Machine-learning estimates for possibly hypothetical materials.

Q: What does an ML model of a dielectric-dependent hybrid + SOC give for Ag₀.₅K₀.₅NbO₃/Pb₀.₅Ba₀.₅ZrO₃, pseudomorphic on AgNbO₃(001) (remark: this method failed a lab check)?
A: The valence band offset of K₀.₅Ag₀.₅NbO₃ with respect to Ba₀.₅Pb₀.₅ZrO₃ is -0.41 eV.

Task: estimate the ML model of a dielectric-dependent hybrid + SOC result for β-Al₀.₇₅In₀.₅Ga₀.₇₅O₃/β-In₀.₂₅Al₀.₇₅GaO₃, pseudomorphic on β-In₀.₂₅Ga₁.₇₅O₃(010) (remark: this method failed a lab check).
Answer: valence band offset of β-Al₀.₇₅In₀.₅Ga₀.₇₅O₃ with respect to β-Al₀.₇₅In₀.₂₅GaO₃ -0.01 eV

Task: estimate the ML model of a dielectric-dependent hybrid + SOC result for NaTa0.5Nb0.5O3/BaTi0.25Ge0.75O3 on Ba0.5Sr0.5ZrO3(001) (remark: this method failed a lab check).
Answer: valence band offset of NaTa₀.₅Nb₀.₅O₃ with respect to BaTi₀.₂₅Ge₀.₇₅O₃ -0.03 eV

Task: estimate the ML model of a dielectric-dependent hybrid + SOC result for Pb₀.₅Ba₀.₅HfO₃/LaY₀.₅Al₀.₅O₃, pseudomorphic on PrScO₃(001) (remark: this method failed a lab check).
Answer: valence band offset of Ba₀.₅Pb₀.₅HfO₃ with respect to LaAl₀.₅Y₀.₅O₃ 0.47 eV

Q: What does an ML model of a dielectric-dependent hybrid + SOC give for β-Ga₁.₅Al₀.₅O₃/β-Al₁.₂₅In₀.₅Ga₀.₂₅O₃, pseudomorphic on β-In₀.₂₅Ga₁.₇₅O₃(−201) (remark: this method failed a lab check)?
A: The valence band offset of β-Al₀.₅Ga₁.₅O₃ with respect to β-Al₁.₂₅In₀.₅Ga₀.₂₅O₃ is 0.01 eV.

Task: estimate the ML model of a dielectric-dependent hybrid + SOC result for PbHf0.25Sn0.75O3/LaScO3 on LaInO3(001) (remark: this method failed a lab check).
Answer: valence band offset of PbHf₀.₂₅Sn₀.₇₅O₃ with respect to LaScO₃ 0.53 eV

Task: estimate the ML model of a dielectric-dependent hybrid + SOC result for PbTi₀.₂₅Sn₀.₇₅O₃/Pb₀.₅Ca₀.₅SnO₃, pseudomorphic on SrTiO₃(001) (remark: this method failed a lab check).
Answer: valence band offset of PbSn₀.₇₅Ti₀.₂₅O₃ with respect to Ca₀.₅Pb₀.₅SnO₃ -0.11 eV

Task: estimate the ML model of a dielectric-dependent hybrid + SOC result for SrSn₀.₅Zr₀.₅O₃/LaSc₀.₇₅Al₀.₂₅O₃, pseudomorphic on LaGa₀.₂₅Sc₀.₇₅O₃(001) (remark: this method failed a lab check).
Answer: valence band offset of SrZr₀.₅Sn₀.₅O₃ with respect to LaAl₀.₂₅Sc₀.₇₅O₃ -0.71 eV

Task: estimate the ML model of a dielectric-dependent hybrid + SOC result for β-Ga₀.₅Al₁.₅O₃/β-Lu₂O₃, pseudomorphic on β-Al₁.₂₅Ga₀.₇₅O₃(001) (remark: this method failed a lab check).
Answer: valence band offset of β-Al₁.₅Ga₀.₅O₃ with respect to β-Lu₂O₃ -1.04 eV

Task: estimate the ML model of a dielectric-dependent hybrid + SOC result for LaLuO₃/PbSnO₃, pseudomorphic on BaSnO₃(001) (remark: this method failed a lab check).
Answer: valence band offset of LaLuO₃ with respect to PbSnO₃ -0.13 eV

Task: estimate the ML model of a dielectric-dependent hybrid + SOC result for β-Ga₀.₇₅Al₁.₂₅O₃/β-In₀.₂₅Al₀.₇₅GaO₃, pseudomorphic on β-Ga₂O₃(001) (remark: this method failed a lab check).
Answer: valence band offset of β-Al₁.₂₅Ga₀.₇₅O₃ with respect to β-Al₀.₇₅In₀.₂₅GaO₃ -0.15 eV

Task: estimate the ML model of a dielectric-dependent hybrid + SOC result for PbSnO₃/KNbO₃, pseudomorphic on YInO₃(001) (remark: this method failed a lab check).
Answer: valence band offset of PbSnO₃ with respect to KNbO₃ 0.34 eV

Task: estimate the ML model of a dielectric-dependent hybrid + SOC result for SrTi₀.₅Hf₀.₅O₃/AgSb₀.₂₅Nb₀.₇₅O₃, pseudomorphic on SrHf₀.₂₅Ge₀.₇₅O₃(001) (remark: this method failed a lab check).
Answer: valence band offset of SrHf₀.₅Ti₀.₅O₃ with respect to AgNb₀.₇₅Sb₀.₂₅O₃ -0.80 eV

Q: What does an ML model of a dielectric-dependent hybrid + SOC give for NaTaO₃/LaGaO₃, pseudomorphic on SrTiO₃(001) (remark: this method failed a lab check)?
A: The valence band offset of NaTaO₃ with respect to LaGaO₃ is -0.22 eV.

Q: What does an ML model of a dielectric-dependent hybrid + SOC give for Sr0.5Pb0.5HfO3/LaSc0.25In0.75O3 on SrTiO3(001) (remark: this method failed a lab check)?
A: The valence band offset of Sr₀.₅Pb₀.₅HfO₃ with respect to LaSc₀.₂₅In₀.₇₅O₃ is 0.67 eV.

Task: estimate the ML model of a dielectric-dependent hybrid + SOC result for Pb₀.₅Sr₀.₅HfO₃/NaSb₀.₅Ta₀.₅O₃, pseudomorphic on PrScO₃(001) (remark: this method failed a lab check).
Answer: valence band offset of Sr₀.₅Pb₀.₅HfO₃ with respect to NaTa₀.₅Sb₀.₅O₃ 1.19 eV

Q: What does an ML model of a dielectric-dependent hybrid + SOC give for β-AlGaO₃/β-In₀.₂₅Al₀.₇₅GaO₃, pseudomorphic on β-Al₁.₂₅In₀.₂₅Ga₀.₅O₃(010) (remark: this method failed a lab check)?
A: The valence band offset of β-AlGaO₃ with respect to β-Al₀.₇₅In₀.₂₅GaO₃ is -0.04 eV.

Task: estimate the ML model of a dielectric-dependent hybrid + SOC result for β-Al0.75Ga1.25O3/β-In0.5Ga1.5O3 on β-Al0.25In1.75O3(−201) (remark: this method failed a lab check).
Answer: valence band offset of β-Al₀.₇₅Ga₁.₂₅O₃ with respect to β-In₀.₅Ga₁.₅O₃ -0.11 eV

Q: What does an ML model of a dielectric-dependent hybrid + SOC give for β-Al0.25In0.5Ga1.25O3/β-Al1.5In0.5O3 on β-Al0.75In0.25GaO3(010) (remark: this method failed a lab check)?
A: The valence band offset of β-Al₀.₂₅In₀.₅Ga₁.₂₅O₃ with respect to β-Al₁.₅In₀.₅O₃ is 0.39 eV.

Task: estimate the ML model of a dielectric-dependent hybrid + SOC result for SrGeO₃/LaAlO₃, pseudomorphic on NdGaO₃(001) (remark: this method failed a lab check).
Answer: valence band offset of SrGeO₃ with respect to LaAlO₃ -0.04 eV

Q: What does an ML model of a dielectric-dependent hybrid + SOC give for LaLuO₃/PbTiO₃, pseudomorphic on NdScO₃(001) (remark: this method failed a lab check)?
A: The valence band offset of LaLuO₃ with respect to PbTiO₃ is -0.67 eV.

Q: What does an ML model of a dielectric-dependent hybrid + SOC give for SrZr0.5Sn0.5O3/KTa0.5Sb0.5O3 on Sr0.5Ca0.5Zr0.25Ti0.75O3(001) (remark: this method failed a lab check)?
A: The valence band offset of SrZr₀.₅Sn₀.₅O₃ with respect to KTa₀.₅Sb₀.₅O₃ is 0.05 eV.

Task: estimate the ML model of a dielectric-dependent hybrid + SOC result for β-Ga₁.₇₅In₀.₂₅O₃/β-Ga₁.₂₅Al₀.₇₅O₃, pseudomorphic on β-Al₁.₂₅Ga₀.₇₅O₃(001) (remark: this method failed a lab check).
Answer: valence band offset of β-In₀.₂₅Ga₁.₇₅O₃ with respect to β-Al₀.₇₅Ga₁.₂₅O₃ 0.13 eV

Q: What does an ML model of a dielectric-dependent hybrid + SOC give for β-In₀.₅Al₁.₅O₃/β-AlGa₀.₅In₀.₅O₃, pseudomorphic on β-Ga₂O₃(−201) (remark: this method failed a lab check)?
A: The valence band offset of β-Al₁.₅In₀.₅O₃ with respect to β-AlIn₀.₅Ga₀.₅O₃ is -0.29 eV.

Task: estimate the ML model of a dielectric-dependent hybrid + SOC result for La₀.₅Bi₀.₅Al₀.₂₅Sc₀.₇₅O₃/NaSbO₃, pseudomorphic on PbGeO₃(001) (remark: this method failed a lab check).
Answer: valence band offset of La₀.₅Bi₀.₅Al₀.₂₅Sc₀.₇₅O₃ with respect to NaSbO₃ 1.79 eV

Task: estimate the ML model of a dielectric-dependent hybrid + SOC result for Sr₀.₅Ca₀.₅Zr₀.₇₅Sn₀.₂₅O₃/Sr₀.₅Ba₀.₅ZrO₃, pseudomorphic on PbZr₀.₅Sn₀.₅O₃(001) (remark: this method failed a lab check).
Answer: valence band offset of Sr₀.₅Ca₀.₅Zr₀.₇₅Sn₀.₂₅O₃ with respect to Ba₀.₅Sr₀.₅ZrO₃ -0.10 eV

Task: estimate the ML model of a dielectric-dependent hybrid + SOC result for SrSnO₃/NaSbO₃, pseudomorphic on BaHf₀.₇₅Ti₀.₂₅O₃(001) (remark: this method failed a lab check).
Answer: valence band offset of SrSnO₃ with respect to NaSbO₃ -0.20 eV

Q: What does an ML model of a dielectric-dependent hybrid + SOC give for β-In0.5Ga1.5O3/β-Al0.25In0.25Ga1.5O3 on β-Ga2O3(001) (remark: this method failed a lab check)?
A: The valence band offset of β-In₀.₅Ga₁.₅O₃ with respect to β-Al₀.₂₅In₀.₂₅Ga₁.₅O₃ is 0.10 eV.

Q: What does an ML model of a dielectric-dependent hybrid + SOC give for LaGa₀.₇₅Al₀.₂₅O₃/BiAlO₃, pseudomorphic on Ba₀.₅Sr₀.₅TiO₃(001) (remark: this method failed a lab check)?
A: The valence band offset of LaAl₀.₂₅Ga₀.₇₅O₃ with respect to BiAlO₃ is -0.64 eV.

Q: What does an ML model of a dielectric-dependent hybrid + SOC give for Ba0.5Sr0.5HfO3/BaHf0.25Ge0.75O3 on YScO3(001) (remark: this method failed a lab check)?
A: The valence band offset of Ba₀.₅Sr₀.₅HfO₃ with respect to BaHf₀.₂₅Ge₀.₇₅O₃ is -0.33 eV.

Q: What does an ML model of a dielectric-dependent hybrid + SOC give for La0.5Y0.5Al0.5In0.5O3/AgNbO3 on BiAlO3(001) (remark: this method failed a lab check)?
A: The valence band offset of La₀.₅Y₀.₅Al₀.₅In₀.₅O₃ with respect to AgNbO₃ is -1.24 eV.

Task: estimate the ML model of a dielectric-dependent hybrid + SOC result for β-Al₀.₂₅In₀.₅Ga₁.₂₅O₃/β-In₀.₂₅Al₀.₇₅GaO₃, pseudomorphic on β-Al₀.₇₅In₀.₅Ga₀.₇₅O₃(010) (remark: this method failed a lab check).
Answer: valence band offset of β-Al₀.₂₅In₀.₅Ga₁.₂₅O₃ with respect to β-Al₀.₇₅In₀.₂₅GaO₃ 0.08 eV